ML estimates for possibly hypothetical materials (not calculations):

Ba1 Mg2 O5 Ru1 (Immm) was studied in ML-r²SCAN, where its K0 equals 149 GPa.